Estimated by a model fitted to DFT

{"formula": "4H-SiC", "case": "interstitial N (N_i) diffusion, q = -2", "xc": "estimated HSE06", "migration barrier [eV]": 2.29}